Approximate values from a learned model.

Crystal & Method & Unrelaxed work of separation [J/m²] \\
\hline
single-layer MoSe$_2$ on a NbC(100) electrode & ML-r2SCAN+rVV10 & 0.67 \\
single-layer InSe on a NbC(100) electrode & ML-r2SCAN+rVV10 & 0.53 \\
monolayer arsenene on NbC(100) & ML-r2SCAN+rVV10 & 0.82 \\
single-layer WSSe (Se side down) on a Cu$_3$Au(111) electrode & ML-r2SCAN+rVV10 & 0.65 \\
single-layer BiOI on a ZrSiS electrode & ML-r2SCAN+rVV10 & 0.25 \\
monolayer GeSe on Rh(100) & ML-r2SCAN+rVV10 & 3.73 \\
single-layer GeS on a Sb(01-12) electrode & ML-r2SCAN+rVV10 & 0.40 \\
monolayer WSi2N4 on TaSe2 & ML-r2SCAN+rVV10 & 0.31 \\
single-layer HfSe$_2$ on a Bi(0001) electrode & ML-r2SCAN+rVV10 & 0.29 \\
single-layer BiOI on a Rh(111) electrode & ML-r2SCAN+rVV10 & 0.82 \\
single-layer h-BN on a Sn(100) electrode & ML-r2SCAN+rVV10 & 0.30 \\
single-layer SnS on a Zr(10-10) electrode & ML-r2SCAN+rVV10 & 4.87 \\